Neural-network predictions for real and hypothetical materials (not first-principles results)

compound; theory; remark; formation energy [eV atom⁻¹]
amorphous SiTiYON (33.6 at.% Si, 1.9 at.% Ti, 1.9 at.% Y, 40.8 at.% O and 21.9 at.% N); ML-DFT-r2SCAN; a learned potential made the glass; -2.22